Task: estimate the ML-DFT-r2SCAN result for KLiRu₂O₈ (C2/m).
Answer: real relative permittivity (n² − k²) at 633 nm 3.9

Q: What does ML-DFT-r2SCAN give for CaNa4Ge (Pmma)?
A: The real relative permittivity (n² − k²) at 633 nm is -3.9.

Q: What does ML-DFT-r2SCAN give for Ba2Al3Zn3Cu12Pd (P4/nmm)?
A: The real relative permittivity (n² − k²) at 633 nm is -12.4.

Task: estimate the ML-DFT-r2SCAN result for Sr₂Ir₃PtSb₄ (P4̄m2).
Answer: real relative permittivity (n² − k²) at 633 nm -3.7

Q: What does ML-DFT-r2SCAN give for BaZn₁₃ (Fm3̄c)?
A: The real relative permittivity (n² − k²) at 633 nm is -9.7.

Task: estimate the ML-DFT-r2SCAN result for Ta₆ScZn (I4/mmm).
Answer: real relative permittivity (n² − k²) at 633 nm -5.7

Task: estimate the ML-DFT-r2SCAN result for Ca₂Ir₃RhGa₄ (P4̄m2).
Answer: real relative permittivity (n² − k²) at 633 nm -5.4

Q: What does ML-DFT-r2SCAN give for PdAsO (Pmn2₁)?
A: The real relative permittivity (n² − k²) at 633 nm is 5.0.

Task: estimate the ML-DFT-r2SCAN result for Pt₃BiAs (Immm).
Answer: real relative permittivity (n² − k²) at 633 nm -3.0

Task: estimate the ML-DFT-r2SCAN result for Ba₁₂Y₁₈Ga₅Pt₂₀ (P6̄m2).
Answer: real relative permittivity (n² − k²) at 633 nm -2.9

Q: What does ML-DFT-r2SCAN give for Ni₈BiS₈ (Fm3̄m)?
A: The real relative permittivity (n² − k²) at 633 nm is 2.3.

Task: estimate the ML-r2SCAN+rVV10 result for Co₃BiTe₄ (I4/mmm).
Answer: real relative permittivity (n² − k²) at 633 nm -2.5